Crystal & Symmetry & System & Method & Remark & Result \\
\hline
BeCd₃Te₄ & #121 & Ag_Cd center & ML-r2SCAN+rVV10 with HSE06 band edges & further charges may be stable & transition level above valence band (0/-1) 0.2 eV \\
WSi₂(001)/LaCuOSe(100) & - & - & ML-r2SCAN+rVV10 with HSE06 band edges & this method failed a lab check & electron barrier 1.5 eV \\